At the ML-r2SCAN with HSE06 band edges level, ScNiGa2 on O-terminated diamond(001) (remark: this method failed a lab check) shows a φ_Bp of 1.8 eV. At the ML-r2SCAN+rVV10 level, ZrSbSe [No. 157] shows an elastic tensor component C33 of 71 GPa. According to ML-r²SCAN, Zn3RhIn2 [No. 166] has an average elastic wave velocity v_m of 2.6 km s⁻¹. According to ML-HSE06, a (101)-oriented Ca2P2O7 surface [No. 122] (from the bulk band edges) has a conduction band minimum below the vacuum level of -0.6 eV. According to ML-r²SCAN, RhVBiO6 [No. 163] has an elastic tensor component C11 of 281 GPa. According to ML-HSE06 + SOC, the ZnTe/Ga0.25In0.75As heterojunction, (001) orientation, at the in-plane lattice constant of ZnTe has a predicted energy gap of In0.75Ga0.25As of 0.28 eV. At the ML-r²SCAN level, K3NaMo2O8 [P-3m1] shows an elastic tensor component C13 of 17 GPa. According to ML-r2SCAN+rVV10, Ge3EuI8 [R-3m] has a cohesive energy including spin-orbit coupling of 2.6 eV atom⁻¹. According to ML-r2SCAN shifted to the HSE06 gap, AuMgAgO4 [No. 74] has a direct-transition absorption coefficient α(589 nm) of 11 per μm. According to ML-r2SCAN+U and HSE06, CoMgCaCl6 [No. 163] has a total infrared absorption intensity of 1913 km/mol. According to ML-r²SCAN, AlZn3Ca3 [No. 12] has an imaginary part of the interband dielectric function at 1 eV of 33. According to ML-r2SCAN+rVV10, the MgF2 (110) (P42/mnm)/Al (111) (Fm-3m) interface has a shortest nearest-neighbor distance across the interface of 2.0 Å.